# Output of a DFT surrogate for known or invented materials

ML-HSE06 with spin–orbit coupling run on AlP0.5Sb0.5/In0.125Ga0.875As0.6875P0.3125 on InP(001) (remark: this method failed a lab check) finished: ΔEc (second layer relative to the first layer) = -0.33 eV
ML-HSE06 with spin–orbit coupling run on Hg0.4375Mg0.5625Se/InAs0.125P0.875 on InAs(001) (remark: this method failed a lab check) finished: ΔEc (second layer relative to the first layer) = 0.05 eV